Surrogate-model predictions

Within ML-predicted HSE06, the Cu_i defect directly beside interstitial F in monoclinic HfO2 [P21/c] is found to have an association energy for Cu_i(+1) + F_i(-1) → Cu_i–F_i(0) of 0.64 eV.

Within ML-estimated HSE06, C replacing an O atom paired with an extra, interstitial O atom in alpha-quartz SiO2 [P3221] (remark: shallow levels aren't counted) is found to have a location of ε(0/-1) above the valence band edge of 5.16 eV.

Within ML-estimated HSE06, substitutional arsenic on the lanthanum sublattice next to a C_i interstitial in hexagonal La2O3 [P-3m1] is found to have a reaction energy gain for As_La(0) + C_i(-2) → As_La–C_i(-2) of 2.14 eV.

The 1NN complex of substitutional F on the O site with interstitial Cr in β-Ga2O3 was studied in surrogate HSE06 (remark: shallow levels aren't counted), where its (+3/+2) level measured from the valence band maximum equals 2.37 eV.

Within ML-estimated r2SCAN, the +3 state of the interstitial Sc atom in ZrO2 (tetragonal) is found to have a migration barrier of 2.4 eV.

Within ML-predicted HSE06, a C_N substitution next to Ca at a Ga site in wurtzite GaN (remark: shallow levels aren't counted) is found to have a +2/0 charge-state transition energy above the VBM of 0.8 eV.

Mg at a Zn site beside a Ca atom occupying a Ga site in InGaZnO4 [P2/m] (an ordered alloy) was studied in ML-estimated HSE06, where its binding energy (positive if they attract) (Fermi level at mid-gap) equals -0.01 eV.

Within surrogate HSE06, the nearest-neighbour configuration of the O interstitial and one Ni atom in an interstitial position in bixbyite In2O3 (remark: shallow levels aren't counted) is found to have a thermodynamic charge transition level (+2/0) from the valence band of 1.61 eV.

Within ML-predicted HSE06, F at a site normally held by O immediately neighbouring substitutional Sn on the Si site in zircon (ZrSiO4) (remark: shallow levels aren't counted) is found to have a transition level above valence band (-1/-3) of 6.23 eV.

Within estimated HSE06, the Sc-on-Al substitution adjacent to an extra Mn atom between lattice sites in sapphire (Al2O3) (remark: shallow levels aren't counted) is found to have an energy of the +3/+2 transition above the valence band top of 1.69 eV.

Within estimated HSE06, substitutional Bi on the C sublattice paired with interstitial Cl in 4H-SiC is found to have a neutral binding energy of 2.05 eV.

Within ML-estimated HSE06, the Lu_Mo-Sr_Mo complex in 2H-MoS2 is found to have a binding energy with the Fermi level at mid-gap of 0.06 eV.